# Output of a DFT surrogate for possibly hypothetical materials (not calculations)

ML-r2SCAN+U run on monoclinic Cs2PuBr5Cl in Cm, no. 8 (remark: without LO-TO splitting) finished: top optical phonon = 250 cm-1
ML-r2SCAN+U run on NaMn6O12 in I4/m (remark: without LO-TO splitting) finished: top optical phonon = 757 cm-1
ML-r²SCAN run on Sr6Y3Ir10 in P-62m finished: phonon-limited resistivity at 300 K = 64 μΩ cm
ML-r²SCAN run on tetragonal Ca2Cu6P5 in I4/mmm, no. 139 finished: estimated band gap = 0.0 eV